Estimated by a model fitted to DFT

[ML-predicted HSE06] HfO2 (space group Pca21), K-on-Hf substitution immediately neighbouring the Y_Hf substitutional defect (remark: shallow levels aren't counted): -1/-2 level below the conduction band minimum = 4.89 eV